CuAlGeSe4 [I-4] by ML-r2SCAN+rVV10 and r2SCAN → max. longitudinal piezo voltage constant g 14 mV m/N
AlS [I4<sub>1</sub>/acd] by ML-HSE06 → estimated minimum vertical gap between the valence and conduction bands 2.12 eV
SSr [Pnma], (100) slab, from the bulk band edges by ML-HSE06 → CBM depth below vacuum 1.75 eV
F-43m indium antimonide (110) covered by P6<sub>3</sub>/mmc tungsten disulfide (0001) by ML-r2SCAN+rVV10 → smallest cross-interface atomic separation 3.46 Å
Li3Zn4AsS8 [P-4] by ML-r²SCAN → C<sub>11</sub> 79 GPa
LaAu5Ir2 [C2] by ML-r²SCAN → 700–1350 nm absorption cross section per volume of a sphere in water in the small-particle limit 4.40 μm²/μm³
Gd24InGa7O48 [Cm], at 300 K by ML-r²SCAN → c-axis lattice thermal conductivity 5.5 W/(m K)
copper diselenide on SiGe (001) by ML-r2SCAN with HSE06 band edges (remark: this method failed a lab check) → hole barrier height 0.52 eV